crystal; space group; theory; work function φ [eV]
ScHfN2 (111) surface; P4/nmm; ML-r²SCAN; 2.15
Fe2Ga9VGe9 (11-1) surface; Cc; ML-r²SCAN; 4.55